{"compound": "tetragonal Rh2Ni4AlY7", "space_group": "P4/mmm, no. 123", "method": "ML-r2SCAN", "plasma frequency [eV]": 4.22}
{"compound": "orthorhombic FeTaCa", "space_group": "Fddd, no. 70", "method": "ML-r2SCAN", "plasma frequency [eV]": 2.23}
{"compound": "orthorhombic Al2V", "space_group": "Cmmm, no. 65", "method": "ML-r2SCAN", "plasma frequency [eV]": 2.90}
{"compound": "tetragonal Rh2BSn", "space_group": "I4/mmm, no. 139", "method": "ML-r2SCAN", "plasma frequency [eV]": 4.84}
{"compound": "Sc7Ir2Ba2", "space_group": "Imm2", "method": "ML-r2SCAN", "plasma frequency [eV]": 1.47}
{"compound": "Y5NiS4", "space_group": "C2/m", "method": "ML-r2SCAN+rVV10", "plasma frequency [eV]": 2.48}
{"compound": "hexagonal Co4LaCaSi2", "space_group": "P-6m2, no. 187", "method": "ML-r2SCAN", "plasma frequency [eV]": 3.99}
{"compound": "tetragonal Ga7PtSr2", "space_group": "P-4m2, no. 115", "method": "ML-r2SCAN", "plasma frequency [eV]": 4.88}
{"compound": "orthorhombic InLaZr", "space_group": "Immm, no. 71", "method": "ML-r2SCAN", "plasma frequency [eV]": 2.93}
{"compound": "tetragonal NbHf", "space_group": "P4/nmm, no. 129", "method": "ML-r2SCAN", "plasma frequency [eV]": 5.74}
{"compound": "rhombohedral SnMnTeSe", "space_group": "R-3m, no. 166", "method": "ML-r2SCAN+rVV10", "plasma frequency [eV]": 1.47}
{"compound": "tetragonal Ni2Y3", "space_group": "P4/mbm, no. 127", "method": "ML-r2SCAN", "plasma frequency [eV]": 2.47}